Machine-learning estimates, not calculations

When a nearest-neighbor Fe_Y–Mn_i pair in C-type yttrium oxide is calculated with surrogate HSE06 (remark: shallow levels aren't counted), the transition level below conduction band (+3/+2) is 4.19 eV.
When B on Hf's site next to Na on Hf's site in monoclinic HfO2 (P21/c) is calculated with ML-estimated HSE06 (remark: shallow levels aren't counted), the transition level above valence band (-1/-2) is 1.28 eV.